crystal	symmetry	theory	plasma frequency [eV]
Ti8In3AgMo4	P4/mmm	ML-DFT (r2SCAN)	2.91